ordered CdTe0.2Se0.8 (P3m1, no. 156), temperature: 300 by ML-DFT-r2SCAN => lattice contribution to the thermal conductivity at 300 K (directional average, single isotope per element, r2SCAN + BTE) 3 W/m·K
Zr3AgAl3Ge2 (zirconium silver aluminum germanide) (P-62m, no. 189) by ML-DFT-r2SCAN => G 62 GPa
calcium fluoride (Pnma, no. 62), S-for-F substitution (SF) by ML-r2SCAN with HSE06 band edges (remark: further charges may be stable) => charge-state transition level (1+/0) referenced to the VBM 3.5 eV
ordered MnIn0.8Ga1.2Se4 (P1, no. 1) by ML-r2SCAN+rVV10 => mh* 4 m_0
HgIn4As4Se (R3m), neutral Se vacancy, Se-rich by ML-r2SCAN+rVV10 => E_f 1.9 eV
Co4NiIn5 intermetallic (P4/mmm, no. 123) by ML-DFT-r2SCAN => enthalpy of formation 0.1 eV per atom
Fe3Al(110) on a Nb(110) substrate by ML-r2SCAN+rVV10 (remark: this method failed a lab check) => ideal work of separation (W_sep) 4.6 J/m²
LaBr2F (P63/mmc, no. 194) by ML-DFT-r2SCAN => G 12 GPa